Machine-learning estimates for possibly hypothetical materials (not calculations).

- Cu4Sn7S16 in R-3m: ML-HSE06 with spin-orbit coupling where it matters, averaged at 300 K, over all directions mean hole mass in HSE06 1.1 mₑ
- SnBiSe2I in Pnma: ML-r²SCAN+rVV10 hole mass 1.1 m_e
- Si9Ge2As6Se9S8 in Pmmm: ML-r²SCAN+rVV10 hole mass 0.9 m_e
- IrB26N27 in P2/m: ML-r²SCAN+rVV10 hole mass 1.9 m_e
- Cs2CaCr2O8·2H2O in P-1: ML-r2SCAN hole mass 12 m_e
- SrRbAsS4 in P2_1/m: ML-r²SCAN+rVV10 hole mass 1.2 m_e
- IrAg2RaF8 in P2/m: ML-r2SCAN hole mass 7 m_e
- C12H13BrO3 in P2_1: ML-r²SCAN+rVV10 hole mass 10 m_e